# Neural-network predictions for real and hypothetical materials

Calculations on the junction between InxGa1−xP (x = 0.625) and In0.4375Al0.0625Ga0.5P (substrate: GaAs(001)) with ML-HSE06 with spin–orbit coupling (remark: this method failed a lab check) yield a conduction band offset of the second layer with respect to the first layer of 0.2 eV. Calculations on Ba4Mn2O9Sr (P321) with ML-r²SCAN+U yield a formation energy of -2.7 eV atom⁻¹.